compound, space group, case, theory, remark, result
monoclinic Ca4 N4 Si1, P2_1/c, P atom occupying a Si lattice site, ML-r²SCAN with HSE06 band edges, further charges may be stable, transition level above valence band (+1/0) 2.4 eV
amorphous Si0.29B0.24N0.39O0.08 (2.405 g/cm3), -, -, ML-r²SCAN+rVV10, a learned potential made the glass, formation energy -1.0 eV/atom